| Formula | Method | Remark | W_sep [J/m^2] |
|---|---|---|---|
| R-3c InF3(10-14) with a Pnma ScAlO3(001) overlayer, coincidence cell 2 | ML-r²SCAN+rVV10 | this method failed a lab check | 2.23 |
| Fm-3m NbN(100) with a Pm-3m YbIn(111) overlayer | ML-r²SCAN+rVV10 | this method failed a lab check | 1.75 |
| R-3c TeO3(12-32) with an Im-3m Nb(110) overlayer | ML-r²SCAN+rVV10 | this method failed a lab check | 6.77 |
| Pm-3m TbMg(100) with a P-3m1 SrMg2Sb2(0001) overlayer | ML-r²SCAN+rVV10 | this method failed a lab check | 1.65 |
| Fm-3m NaBr(100) on Pnma Sr3SiO(100) | ML-r²SCAN+rVV10 | this method failed a lab check | 0.41 |
| P-3m1 CaMg2As2(0001) with an I4/mmm Sm2O2Te(101) overlayer | ML-r²SCAN+rVV10 | this method failed a lab check | 1.10 |
| P63/mmc Li3As(0001) with a Pnma GeS(100) overlayer | ML-r²SCAN+rVV10 | this method failed a lab check | 0.59 |
| R3m BaTiO3(11-20) with a Pm-3m YPt3(110) overlayer | ML-r²SCAN+rVV10 | this method failed a lab check | 1.91 |
| F-43m SiC(110) with a Cmcm ScGe(010) overlayer | ML-r²SCAN+rVV10 | this method failed a lab check | 2.46 |
| I4/m Ti5Se4(110) with a R-3c Al2O3(01-12) overlayer | ML-r²SCAN+rVV10 | this method failed a lab check | 1.03 |
| R-3m RbHoO2(0001) on R-3m Bi2Te3(0001) | ML-r²SCAN+rVV10 | this method failed a lab check | 0.27 |
| Fd-3m Co3O4(100) with an I4/mmm SnF4(001) overlayer | ML-r²SCAN+rVV10 | this method failed a lab check | 1.58 |
| Cmcm CrB(111) with a P21/c MoO2(010) overlayer | ML-r²SCAN+rVV10 | this method failed a lab check | 2.35 |
| Fm-3m SrS(100) on Pna21 ZnCl2(010) | ML-r²SCAN+rVV10 | this method failed a lab check | 0.69 |
| Pmmn Cu3Al(001) with a P6/mmm YSi2(10-11) overlayer | ML-r²SCAN+rVV10 | this method failed a lab check | 2.17 |
| P3221 SiO2(10-10) with a P4mm BaTiO3(110) overlayer, coincidence cell 3 | ML-r²SCAN+rVV10 | this method failed a lab check | 3.00 |
| P2/c ScNbO4(010) with an I4/mcm Ta2Ni(211) overlayer | ML-r²SCAN+rVV10 | this method failed a lab check | 2.33 |
| I41/amd ThSiO4(100) with a Fm-3m NbC(100) overlayer | ML-r²SCAN+rVV10 | this method failed a lab check | 1.06 |
| Pnma Co2Si(001) on P63mc PbI2(0001) [4H polytype] | ML-r²SCAN+rVV10 | this method failed a lab check | 0.53 |
| P-6m2 WC(10-11) with a P-3m1 CaCd2As2(10-11) overlayer | ML-r²SCAN+rVV10 | this method failed a lab check | 2.12 |
| Pn-3m Cu2O(110) with a P213 PdGa(110) overlayer | ML-r²SCAN+rVV10 | this method failed a lab check | 2.03 |
| Fm-3m PbSe(100) with a Pa-3 ZnSe2(100) overlayer | ML-r²SCAN+rVV10 | this method failed a lab check | 0.44 |
| P4/nmm BiOCl(001) on Pna21 CdP2(100), fit 3 | ML-r²SCAN+rVV10 | this method failed a lab check | 0.31 |
| I4/mmm TiGa3(101) with an I4/mcm Nb5Si3(101) overlayer, coincidence cell 3 | ML-r²SCAN+rVV10 | this method failed a lab check | 3.67 |
| Pm-3m LaAlO3(110) with a R-3m NaTmS2(10-14) overlayer | ML-r²SCAN+rVV10 | this method failed a lab check | 0.95 |
| Fd-3m ZnCr2O4(100) with a P-6m2 WC(10-10) overlayer | ML-r²SCAN+rVV10 | this method failed a lab check | 2.01 |
| I4/mcm Cr5B3(101) with a P-4m2 HgCdTe2(001) [zincblende (100)] overlayer | ML-r²SCAN+rVV10 | this method failed a lab check | 2.06 |
| P4/mmm NbIr(100) on Fm-3m Rh(110) | ML-r²SCAN+rVV10 | this method failed a lab check | 5.87 |
| Pa-3 PdSb2(100) with a Fm-3m LaS(100) overlayer | ML-r²SCAN+rVV10 | this method failed a lab check | 1.40 |
| Fm-3m PbSe(100) with an Immm LiC(112) overlayer | ML-r²SCAN+rVV10 | this method failed a lab check | 0.47 |
| C2/c Ba2ZnO3(001) with a P63/mmc Ti(10-11) overlayer | ML-r²SCAN+rVV10 | this method failed a lab check | 2.15 |
| Pm-3m VRh3(110) with a Pm-3m ScPt(110) overlayer | ML-r²SCAN+rVV10 | this method failed a lab check | 3.93 |